# Properties predicted by machine learning for possibly hypothetical materials

compound; symmetry; system; functional; median group velocity v_g of the heat carriers [km/s]
BaO₈P₂Te; R32, #155; absolute temperature 300 K; ML-DFT (r2SCAN); 2.3
CoIrKS₃; P2₁/m, #11; absolute temperature 300 K; ML-r2SCAN+rVV10; 2.1
CrO₆SrTe; Cc, #9; absolute temperature 300 K; ML-DFT (r2SCAN); 2.9
Co2GeS4; I-4; at 300 K; ML-DFT (r2SCAN); 2.7
Ca₄KO₇Sb; P6₃mc, #186; absolute temperature 300 K; ML-DFT (r2SCAN); 3.3
CrKO₆Te; Cc, #9; absolute temperature 300 K; ML-DFT (r2SCAN); 2.6
C₅O₈; R3̄m, #166; absolute temperature 300 K; ML-r2SCAN+U; 2.5
CF₄O₃Sm₂; P321, #150; absolute temperature 300 K; ML-DFT (r2SCAN); 2.5
LiO₄SrV; Imma, #74; absolute temperature 300 K; ML-DFT (r2SCAN); 2.8
Ag2AlSbO4; R3m; at 300 K; ML-DFT (r2SCAN); 3.1
Cd₅N₆P₄Ti₃Zr₂; R3̄m, #166; absolute temperature 300 K; ML-DFT (r2SCAN); 2.6
O₁₂Sr₄Ta₂W; R3m, #160; absolute temperature 300 K; ML-DFT (r2SCAN); 2.6
B₂Ba₂CaO₆; C2/m, #12; absolute temperature 300 K; ML-DFT (r2SCAN); 2.6
BaCaMgMoO₆; F4̄3m, #216; absolute temperature 300 K; ML-DFT (r2SCAN); 2.7
PSe; P1̄, #2; absolute temperature 300 K; ML-r2SCAN+rVV10; 1.5
Al₂GaGdO₆; C2/c, #15; absolute temperature 300 K; ML-DFT (r2SCAN); 3.3
LuAu3O6; P212121; at 300 K; ML-DFT (r2SCAN); 2.0
Ca₄GeSi; R3̄m, #166; absolute temperature 300 K; ML-DFT (r2SCAN); 3.0
CaO₂Zn; P3₁21, #152; absolute temperature 300 K; ML-DFT (r2SCAN); 2.6
ErMgRbTe₃; Cmcm, #63; absolute temperature 300 K; ML-r2SCAN+rVV10; 1.4
La₃Mg₂S₈Sc; R3̄m, #166; absolute temperature 300 K; ML-DFT (r2SCAN); 2.4
MnO₈TeY₂; I4̄m2, #119; absolute temperature 300 K; ML-r2SCAN+U; 3.2
Ra4AsPO; I4mm; at 300 K; ML-DFT (r2SCAN); 1.5
AsIZn₂; Pna2₁, #33; absolute temperature 300 K; ML-r2SCAN+rVV10; 1.4